Au$_{2}$Bi/α-Ga$_{2}$O$_{3}$(0001) interface by ML-DFT-r2SCAN → areal energy density of the interface 0.99 J m-2